ML estimates for materials that may not exist (not first-principles results)

ML-DFT (r2SCAN) run on InAlCo2 (P4/mmm) finished: magnetisation = 0.00 T
ML-DFT (r2SCAN) run on HfMgNi6 (Pmm2) finished: interband ε2 (1.25 eV) = 40
ML-r²SCAN+rVV10 run on Pd4Gd3Si4 (Immm) finished: states at Fermi level = 0.56 per eV per atom
ML-r²SCAN+U and HSE06 run on ZnMo(SO4)2 (C2/m) finished: reflectance below the gap = 0.08
ML-r²SCAN+rVV10 run on cubic LaSe (100)/rock-salt PbPo (111) stack finished: shortest distance across = 3.2 Å
ML-r²SCAN+rVV10 run on CsCl-type PrHg (110)/trigonal La2O3 (0001) stack, lattice match 2 finished: interface dipole = 1.1 eV
ML-DFT (r2SCAN) run on amorphous Fe45Co40P15 (remark: a learned potential made the glass) finished: mean coordination = 12
ML-DFT (r2SCAN) run on Pt12V3YBa4 (Im-3m) finished: resistivity times mean free path = 29 ×10⁻¹⁶ Ω m²
ML-DFT (r2SCAN) run on PtV2Ta (I4/mmm) finished: resistivity times mean free path = 14 ×10⁻¹⁶ Ω m²
ML-r²SCAN+SOC run on Na4CsH5 (C2/m) finished: valence spin splitting = 0.0 meV
ML-DFT (r2SCAN) run on Rh3Pt6Co4V3Hf6 (R-3m) finished: colour CIELAB (L*) = 78
ML-r²SCAN+rVV10 shifted to the HSE06 gap run on In7YTe12 (I-4m2) finished: direct absorption at 589 nm = 7 per μm
ML-r²SCAN+rVV10 run on Sc2BaS4 (I-42d) finished: vibrational free energy (600 K) = -134 meV/atom
ML-r²SCAN+SOC run on C6H5Cl3Se (P-1) finished: conduction spin splitting = 0 meV
ML-DFT (r2SCAN) run on Cu3Fe2N5 (P321) finished: resistivity times mean free path along worst axis = 60 ×10⁻¹⁶ Ω m²
ML-DFT (r2SCAN) run on ZnMnSc4 (C2/c) finished: interband ε2 (0.5 eV) = 68
ML-hybrid DFT (HSE06) run on SrHfBr6 (C2/m) finished: predicted least direct gap with spin-orbit coupling = 4.1 eV
ML-r²SCAN+rVV10 run on Cu2In6K5Te3S5 (C2/m) finished: reflectance (550 nm) = 27 %
ML-r²SCAN+U and HSE06 run on MnNa2Br4 (Pnma) finished: ionic permittivity = 2.6
ML-DFT (r2SCAN) run on CaRe8Ti47 (P-6m2) finished: cohesive energy = 5.2 eV/atom
ML-DFT (r2SCAN) run on Ni2ZnN (R3m) finished: daylight through a 10 nm film = 35 %
ML-DFT (r2SCAN) run on NiW3Co4 (Pmmm) finished: interband ε2 (3 eV) = 26
ML-DFT (r2SCAN) run on BaSrCO3F2 (P6_3/m) finished: electron polaron mass = 3.5 m_e
ML-DD-RSH-CAM run on TiSc16Ge15O56 (R-3m), O interstitial (O_{i}) (remark: further charges may be stable) finished: transition level below conduction band (+1/0) = 4.5 eV